| Formula | Symmetry | Method | Result |
|---|---|---|---|
| orthorhombic SrCuAg$_{3}$ intermetallic | Cmcm, #63 | ML-r2SCAN | ΔH$_{f}$ -0.1 eV atom⁻¹ |
| monoclinic Ga$_{2}$PaSc$_{6}$Rb$_{3}$S$_{16}$ | P2$_{1}$, #4 | ML-r2SCAN+rVV10 | modulus of rigidity 20 GPa |